Predictions of a model fitted to DFT for materials that may not exist (not first-principles results)

C18H14N2 in Pc, (010) surface
functional: ML-DFT (r2SCAN)
ionization potential: 5.10 eV

Cs2CeSc2S6 in C2/m, neutral S vacancy, S-rich
functional: ML-r2SCAN+rVV10
formation energy: 2.95 eV

Si0.73Ta0.16La0.11O1.4N0.42 glass
functional: ML-DFT (r2SCAN)
remark: a learned potential made the glass
predicted gap with tail states: 2.81 eV

RbCs3Te2 in No. 115
functional: ML-r2SCAN+rVV10
shear modulus: 4.37 GPa

two-layer Co(SH)2
functional: ML-r2SCAN+rVV10
remark: this method failed a lab check
work of separation: 0.487 J/m²

Mg4SrLi6Si2Te2Se2 in No. 166
functional: ML-DFT (r2SCAN)
predicted band gap: 1.04 eV

Be4RhY in No. 6, interchange of one Be atom and one Rh atom, charge: 0
functional: ML-DFT (r2SCAN)
energy to exchange two nearby atoms: 0.58 eV

amorphous In60Zn29Ga11 oxide
functional: ML-r2SCAN+rVV10
remark: a learned potential made the glass
Young's modulus: 105 GPa